Estimates for ideal, clean interfaces

1. P21/m Ir4Si5(001) on P63/mmc MoTe2(0001): estimated r2SCAN+rVV10 (remark: this method failed a lab check: work of separation) W_sep 1.19 J m-2
2. film of Pb(111) on polar orthorhombic hafnia-type ZrO2(110): estimated r2SCAN+rVV10 (remark: this method failed a lab check: a work of adhesion's change between two substrates) W_sep 0.64 J m-2